This document contains no calculations or measurements, only machine-learned estimates of what each named method would give. Some random noise has been added.

Within the ML-predicted r2SCAN meta-GGA approximation, the separation energy per unit area (after relaxation, impurity kept on the side that minimizes the energy) for molybdenum(110) deposited over 10.3 atoms of hydrogen per square nanometre on V-terminated trivanadium silicide (001) (remark: not checked against measurements) takes the value about 3.11 J m-2.
With exchange and correlation described by ML-predicted r²SCAN+rVV10, the work of separation after relaxation for cadmium(0001)/V-terminated SrVO3(001) with hydrogen at a dose of 1.1e15 cm^-2 between film and substrate (remark: this method has passed no lab check, and failed one on pairs that react) is 0.4 J m-2.
ML-predicted r2SCAN meta-GGA puts the relaxed separation work for tin(100)/titanium monosilicide (210) with an amount of oxygen equivalent to 0.88 ML between film and substrate (remark: not checked against measurements) at about 0.3 J m-2.
In the ML-predicted r²SCAN+rVV10 description of the AgMg(110)-on-lanthanum scandate (100) interface carrying boron at 5.5 atoms per nm² (remark: this method failed a lab check: a work of adhesion's change between two substrates), the relaxed separation work is 1.55 J m-2.
The value we adopt for the ML-predicted r2SCAN meta-GGA relaxed separation work (lower of the values for leaving the impurity on the film or on the substrate) of the cobalt(0001)/quartz-structured silica(0001) boundary decorated with 3.2 atoms of manganese per square nanometre (remark: not checked against measurements) is 0.3 J m-2.
Result for niobium(110) bonded to hafnium monosilicide (210) with an amount of zirconium equivalent to 1.07 ML in between (remark: not checked against measurements), ML-predicted r2SCAN meta-GGA level, film-substrate work of separation (including relaxation, with the impurity remaining on the surface where it is more stable): 2.86 J m-2.
The ML-predicted r2SCAN meta-GGA prediction for the relaxed separation work of an overlayer of aluminum(001) on magnesium oxide (001) with 1.1e15 magnesium atoms per square centimetre at the buried interface (remark: not checked against measurements) is about 0.19 J m-2.
For rhenium(0001) on zinc oxide (10-10) with 0.60 ML of hydrogen where the two meet (remark: this method failed a lab check: a work of adhesion's change between two substrates), the relaxed separation work (lower of the values for leaving the impurity on the film or on the substrate) expected from ML-predicted r²SCAN+rVV10 is 1.06 J m-2.
